Machine-learning estimates, not calculations

Formula, Theory, Remark, Work of separation [J m-2]
Ta₂C(0001) (P3̄m1) covered by MoO₂(010) (P2₁/c), surrogate r2SCAN+rVV10, -, 4.1
Os(0001) on AlF3(01−12) (rhombohedral trifluoride structure), surrogate r2SCAN+rVV10, this method failed a lab check: a work of adhesion's change between two substrates, 0.46
CeO₂(110) (Fm3̄m) covered by AlAs(110) (F4̄3m), surrogate r2SCAN+rVV10, -, 1.96
V₃Sn(100) (Pm3̄n) covered by YZn(100) (Pm3̄m), surrogate r2SCAN+rVV10, -, 3.48